Neural-network predictions for known or invented materials.

Task: estimate the ML-r2SCAN meta-GGA result for Sr₂Rh₃Sn(10-14) (space group R-3m, no. 166).
Answer: workfunction 3.04 eV

Task: estimate the ML-r2SCAN with HSE06 band edges result for Ir2Si on Ge(001) (remark: this method failed a lab check).
Answer: electron barrier height 0.65 eV

Q: What does ML-r2SCAN+rVV10 with HSE06 band edges give for cubic BaNbO₃ (110)/rhombohedral B₆As (10-11) (remark: this method failed a lab check)?
A: The electron barrier height is 1.54 eV.

Task: estimate the ML-r2SCAN+rVV10 result for MgZnS₂ (space group P-4m2, no. 115).
Answer: bulk modulus B0 70 GPa

Q: What does ML-r2SCAN meta-GGA give for Be₄BC₂N (space group R-3m, no. 166)?
A: The direction-averaged coefficient of linear thermal expansion (CLTE) at room temperature is 7.6 ppm/°C.

Q: What does ML-r2SCAN with HSE06 band edges give for the NiP/Si (111) interface, with Ga segregation (remark: this method failed a lab check)?
A: The electron barrier height is 0.61 eV.

Task: estimate the ML model of a dielectric-dependent hybrid + SOC result for the SrSnO₃/LaSc₀.₇₅Al₀.₂₅O₃ interface, pseudomorphic on Ba₀.₅Ca₀.₅Hf₀.₇₅Ge₀.₂₅O₃(001) (remark: this method failed a lab check).
Answer: valence band offset Ev(SrSnO₃) − Ev(LaAl₀.₂₅Sc₀.₇₅O₃) -0.74 eV

Q: What does ML-r2SCAN meta-GGA give for AlTc₄(110) (space group I4/m, no. 87)?
A: The E_surf is 2.81 J m⁻².

Task: estimate the ML-r2SCAN meta-GGA result for Zr₂ZnN (space group R-3m, no. 166).
Answer: electron-phonon resistivity at 300 K 50 μΩ·cm

Q: What does ML-r2SCAN, quasi-harmonic to first order give for Fe₂Ag₉ (space group P2₁/c, no. 14)?
A: The direction-averaged linear expansion coefficient αL(300 K) computed with the r2SCAN functional is 19.5 ppm/°C.

Q: What does ML-r2SCAN meta-GGA give for Mg₇Ni₃₂Sn₄₀Ge (space group P-6m2, no. 187)?
A: The plasma frequency ωp is 3.73 eV.

Q: What does ML-r2SCAN meta-GGA give for Hf₃Mg₂PbSe₈O₂₃ (space group Pnma, no. 62) (temperature: 300)?
A: The direction-averaged phonon thermal conductivity of the isotopically pure crystal at room temperature from the Boltzmann transport equation with r2SCAN is 1.06 W m-1 K-1.